Estimates, from a fitted model

For each compound: ML-estimated Young modulus [GPa]; ML-estimated incompressibility [gigapascals]
Ti2AgC, 170 142
Fm-3m Zr0.21Fe0.79N, 252 209
Ti6MnGe4C3, 245 161
Co2Hg, 112 130
B5.3Mn0.7O, 387 216
Cu2SiS4 (No. 62), 61 70
Ti0.21Fe0.79, 199 163
Mn6Pd16Si7, 127 152